Crystal  Space group  Functional  Shear modulus [GPa]
Y2SiSe  R-3m  ML-r2SCAN+rVV10  46.9